* Na5AmO6 (C2/m, no. 12): ML-r2SCAN (remark: without LO-TO splitting) highest phonon wavenumber at q = 0 (without LO–TO splitting) 653 cm⁻¹
* KLuF4 (P4/nbm, no. 125): ML-r2SCAN (remark: without LO-TO splitting) highest phonon wavenumber at q = 0 (without LO–TO splitting) 459 cm⁻¹
* Cs2Rb3Ag5Po5 (P6_3/mmc, no. 194): ML-r2SCAN (remark: without LO-TO splitting) highest phonon wavenumber at q = 0 (without LO–TO splitting) 150 cm⁻¹
* Mg12Al2Ni3Pt12 (R3c): ML-r2SCAN+rVV10 (remark: without LO-TO splitting) highest phonon wavenumber at q = 0 (without LO–TO splitting) 362 cm⁻¹
* PbTb2Te4 (Pnma): ML-r2SCAN (remark: without LO-TO splitting) highest phonon wavenumber at q = 0 (without LO–TO splitting) 157 cm⁻¹
* BaCaCl5 (C2/c, no. 15): ML-r2SCAN (remark: without LO-TO splitting) highest phonon wavenumber at q = 0 (without LO–TO splitting) 278 cm⁻¹
* Zr4NiPd (Cmmm): ML-r2SCAN+rVV10 (remark: without LO-TO splitting) highest phonon wavenumber at q = 0 (without LO–TO splitting) 234 cm⁻¹
* BeB2O4 (Pmn2_1, no. 31): ML-r2SCAN (remark: without LO-TO splitting) highest phonon wavenumber at q = 0 (without LO–TO splitting) 1188 cm⁻¹